# Estimates from a network trained on simulations (not first-principles results)

lithium calcium ruthenium oxide (Li$_4$Ca$_2$RuO$_4$) (I$\bar{4}$m2), (001) facet
functional: ML-r2SCAN meta-GGA
specific surface energy: 0.72 J m⁻²

K2Al2SeS3 (C2), S vacancy
functional: ML-r²SCAN with HSE06 band edges
remark: further charges may be stable
(0/-) level relative to the valence band maximum: 3.98 eV

amorphous Si46Al35Y19 oxide
functional: ML-r2SCAN meta-GGA
remark: a learned potential made the glass
predicted electronic band gap taking tail states into account: 4.58 eV

Al1 Au1 Ge2 (P$\bar{1}$), (103) facet
functional: ML-r2SCAN meta-GGA
electron work function: 4.58 eV